Neural-network predictions for materials that may not exist:

[ML-r²SCAN with HSE06 band edges] PdZn/AlGaN2 (10-10) contact (remark: this method failed a lab check): ΦBn = 2.2 eV
[ML-r²SCAN with HSE06 band edges] V3Ge on BeTe(001) (remark: this method failed a lab check): ΦBn = 2.1 eV
[ML-r²SCAN with HSE06 band edges] TaNi2Ga/In2AsP (110) contact (remark: this method failed a lab check): ΦBn = -0.2 eV
[ML-r²SCAN with HSE06 band edges] Pd2B on GaAs(001) (remark: this method failed a lab check): ΦBn = 0.7 eV
[ML-r²SCAN with HSE06 band edges] VP/CdSe (000-1) contact (remark: this method failed a lab check): ΦBn = 0.2 eV
[ML-r²SCAN with HSE06 band edges] ScB2 on Si(111), with segregated Sr (remark: this method failed a lab check): ΦBn = 0.3 eV
[ML-r²SCAN with HSE06 band edges] TiCu2Al/InGaP2 (001) contact (remark: this method failed a lab check): ΦBn = 0.6 eV
[ML-r²SCAN with HSE06 band edges] PdGa5/GaN (0001) contact (remark: this method failed a lab check): ΦBn = 1.0 eV
[ML-r²SCAN with HSE06 band edges] ZrRuSi on c-BN(110) (remark: this method failed a lab check): ΦBn = 3.0 eV
[ML-r²SCAN with HSE06 band edges] Nb3In/AlGaN2 (10-10) contact (remark: this method failed a lab check): ΦBn = 1.8 eV
[ML-r²SCAN with HSE06 band edges] PtIn2/Si (110) contact, with segregated Sc (remark: this method failed a lab check): ΦBn = 0.6 eV
[ML-r²SCAN with HSE06 band edges] Yb3Si5/c-BN (110) contact (remark: this method failed a lab check): ΦBn = 2.2 eV
[ML-r²SCAN with HSE06 band edges] Y3Au2/SiGe (110) contact (remark: this method failed a lab check): ΦBn = 0.6 eV
[ML-r²SCAN with HSE06 band edges] TaB2/Si (001) contact (remark: this method failed a lab check): ΦBn = 0.4 eV
[ML-r²SCAN with HSE06 band edges] Mg3La on Ge(001) (remark: this method failed a lab check): ΦBn = 0.3 eV
[ML-r²SCAN with HSE06 band edges] AuCu3 on diamond(111) (remark: this method failed a lab check): ΦBn = 4.2 eV
[ML-r²SCAN with HSE06 band edges] Ag3Sn/diamond (110) contact (remark: this method failed a lab check): ΦBn = 3.9 eV
[ML-r²SCAN with HSE06 band edges] Nb3Sn/Si (111) contact (remark: this method failed a lab check): ΦBn = 0.3 eV
[ML-r²SCAN with HSE06 band edges] Pd2As/diamond (001) contact (remark: this method failed a lab check): ΦBn = 4.4 eV
[ML-r²SCAN with HSE06 band edges] ScGa on InGaP2(001) (remark: this method failed a lab check): ΦBn = 0.6 eV
[ML-r²SCAN with HSE06 band edges] TaMoN/AlN (0001) contact (remark: this method failed a lab check): ΦBn = 2.8 eV
[ML-r²SCAN with HSE06 band edges] Fe3Si/Ge (110) contact (remark: this method failed a lab check): ΦBn = 0.5 eV
[ML-r²SCAN with HSE06 band edges] PtGe/4H-SiC (0001) contact (remark: this method failed a lab check): ΦBn = 1.8 eV
[ML-r²SCAN with HSE06 band edges] LaC2/SiGe (110) contact (remark: this method failed a lab check): ΦBn = 0.7 eV
[ML-r²SCAN with HSE06 band edges] ScRh on CdS(000-1) (remark: this method failed a lab check): ΦBn = 0.3 eV
[ML-r²SCAN with HSE06 band edges] PtIn2 on GaN(10-10) (remark: this method failed a lab check): ΦBn = 1.4 eV
[ML-r²SCAN with HSE06 band edges] Sc3RuC4/β-Ga2O3 (-201) contact (remark: this method failed a lab check): ΦBn = -0.4 eV
[ML-r²SCAN with HSE06 band edges] ZrH on H-terminated diamond(001) (remark: this method failed a lab check): ΦBn = 4.6 eV
[ML-r²SCAN with HSE06 band edges] HfPd3 on GaN(000-1) (remark: this method failed a lab check): ΦBn = 1.1 eV
[ML-r²SCAN with HSE06 band edges] MgIn/6H-SiC (000-1) contact (remark: this method failed a lab check): ΦBn = 1.7 eV
[ML-r²SCAN with HSE06 band edges] HfNi2Ga/GaN (10-10) contact (remark: this method failed a lab check): ΦBn = 0.8 eV
[ML-r²SCAN with HSE06 band edges] HfSi2/6H-SiC (0001) contact (remark: this method failed a lab check): ΦBn = 1.0 eV